Estimates for ideal, clean interfaces

Q: What does ML-r2SCAN+rVV10 give for Ce (111)/WO3 (001) (remark: this method failed a lab check: a work of adhesion's change between two substrates)?
A: The work of separation is 3.08 J/m².

Q: What does ML-r2SCAN+rVV10 give for Ir (111)/Ni2Si (210) (remark: this method has passed no lab check, and failed one on pairs that react)?
A: The work of separation is 4.37 J/m².